Surrogate-model predictions

estimated HSE06 run on zinc-blende GaAs, nearest-neighbor pair of Y on the Ga site and Sr replacing a Ga atom finished: binding energy, neutral complex from neutral partners = 0.03 eV
ML-predicted HSE06 run on θ-Al2O3, nearest-neighbour configuration of the W_Al substitutional defect and In substituting for Al (remark: shallow levels aren't counted) finished: -1/-2 level, VBM-referenced = 6.42 eV
ML-predicted r2SCAN run on Si, diffusing Fe interstitials in the +2 charge state, diamond-cubic finished: energy barrier for diffusion (excluding formation) = 0.72 eV
estimated HSE06 run on α-quartz SiO2, nearest-neighbour configuration of Cd at a site normally held by Si and F at an interstitial site finished: stabilization energy of the pair in Cd_Si(-2) + F_i(-1) → Cd_Si–F_i(-3) = -1.15 eV